Machine-learning estimates, not calculations

NiSi(011) on Hf2N2S(0001) | ML-predicted r2SCAN+rVV10 (remark: this method failed a lab check: work of separation) | work of separation: 1.93 J m-2
Te(10-10) on cubic HfO2(111) | ML-predicted r2SCAN+rVV10 | work of separation: 0.32 J m-2
cubic CdSe(111)A on AlSb(111)B | ML-predicted r2SCAN+rVV10 | work of separation: 1.44 J m-2
Er(0001) on Ti3SiC2(0001) | ML-predicted r2SCAN+rVV10 | work of separation: 4.12 J m-2
V3B2(110) on TiB2(10-11) | ML-predicted r2SCAN+rVV10 | work of separation: 5.43 J m-2
ZrSi2(021) on TiSi2(010) (Cmcm) | ML-predicted r2SCAN+rVV10 | work of separation: 2.7 J m-2
Ti(0001) on HfGe2(021) | ML-predicted r2SCAN+rVV10 | work of separation: 3.74 J m-2
Fm-3m LiCl(100) on Pnma Sr3GeO(010) | ML-predicted r2SCAN+rVV10 | work of separation: 0.69 J m-2
I41/amd Mo2N(101) on Pm-3m TbHg(110) | ML-predicted r2SCAN+rVV10 | work of separation: 3.36 J m-2
Fe4N(111) on SrSi6N8(010) | ML-predicted r2SCAN+rVV10 (remark: this method failed a lab check: work of separation) | work of separation: 3.18 J m-2
NdMg2(110) on SiSe2(010) | ML-predicted r2SCAN+rVV10 (remark: this method failed a lab check: work of separation) | work of separation: 1.44 J m-2
Fm-3m Pd(100) on I-4 Ni3P(100) | ML-predicted r2SCAN+rVV10 | work of separation: 3.57 J m-2
Pm-3m Fe4N(100) on Fm-3m NaI(110) | ML-predicted r2SCAN+rVV10 (remark: this method failed a lab check: work of separation) | work of separation: 0.65 J m-2
Co2MnGe(110) on ScPd3(111) | ML-predicted r2SCAN+rVV10 | work of separation: 3.56 J m-2
Fm-3m Pd(111) on P63/mmc Be(0001) | ML-predicted r2SCAN+rVV10 | work of separation: 4.66 J m-2
Fd-3m LaNi2(100) on P-3m1 CaZn2As2(0001) | ML-predicted r2SCAN+rVV10 (remark: this method failed a lab check: work of separation) | work of separation: 2.03 J m-2